Gd2Sc7ClO13 (space group #147); ML-r2SCAN; predicted electronic band gap 4.08 eV
intermetallic Zr4Ti3Co2 (112) (space group #12); ML-r2SCAN; E_surf 1.82 J m⁻²
Ba6RhAu2In (space group R3); ML-r2SCAN; Drude plasma frequency 1.50 eV
La9Sc2Ga3S21 (space group R3), temperature: 300; ML-r2SCAN; r2SCAN-BTE orientationally averaged lattice thermal conductivity at room temperature in the isotopically pure limit 1.14 W/(m·K)
AlRu on amorphous Al2O3; ML-r2SCAN (remark: a learned potential made the glass); unrelaxed Wad 1.95 J m⁻²
intermetallic Y2Pt3Ga5 (space group #36); ML-r2SCAN; bulk elastic modulus 124 GPa
amorphous Al0.53La0.47OxNy (N/(N+O) = 0.22); ML-r²SCAN+rVV10 (remark: a learned potential made the glass); gravimetric density 4.93 g cm⁻³
film of InGaO3(0001) on CaMg2Sb2(0001); ML-r²SCAN+rVV10 (remark: this method failed a lab check); work of separation 1.32 J m⁻²
C14H6CrO6S (space group #2); ML-r²SCAN+rVV10; predicted electronic band gap 2.27 eV
hafnium (space group #194), dilute Ga solute; ML-r2SCAN; heat of solution with respect to the pure elemental solute -0.61 eV
thallium magnesium selenide (TlMg3Se4) (space group #65), (201) surface; ML-r²SCAN+rVV10; E_surf 0.44 J m⁻²
NdAgThTe4 (space group P2/m); ML-r²SCAN+rVV10; valence-band hole effective mass 0.59 mₑ